Neural-network predictions for real and hypothetical materials

monoclinic Mn$_{3}$Cu$_{2}$Pt$_{6}$ (P2$_{1}$), (10$\bar{1}$) slab | an ML model of the study of adsorption in HSE06+D4 (starting from r²SCAN+rVV10's structures) | adsorption energy of CO by HSE06+D4 -1.84 eV